Crystal & Space group & Functional & Estimated band-gap energy [eV] \\
\hline
Sc$_{5}$ZnSnPdO$_{2}$ & Cmcm & ML-HSE06 & 0.00 \\
MgHfO2 & R3m & ML-HSE06 & 1.13 \\
potassium carbonate & P31c & ML-HSE06 & 5.48 \\
Ca5(PO4)3I & P63/m & ML-HSE06 & 5.90 \\